Learned estimates of DFT results for materials that may not exist:

[ML-r2SCAN+U] trigonal BaMnTeO6 (space group P312): universal anisotropy index = 1.04
[ML-r2SCAN+rVV10] orthorhombic Sr3As4 (space group Fdd2): elastic constant (C11) = 79 GPa